MgCaBaP2 in Cmc21, Li on Mg's site; ML-HSE06 (remark: further charges may be stable); (−/0) CTL below the CBM 1.37 eV
AgWPO6 in P-31c, no. 163; ML-r²SCAN shifted to the HSE06 gap; direct optical absorption coefficient α at λ = 589 nm 0.1 per μm
Ba13Al12In13Ga9Pd3 in P63/mmc, no. 194; ML-r²SCAN; elastic constant C12 26 GPa
Y4TiSb5 in I4/m, no. 87; ML-r²SCAN+rVV10; optical absorption per unit volume of a small spherical particle in water between 700 and 1350 nm 5.72 μm²/μm³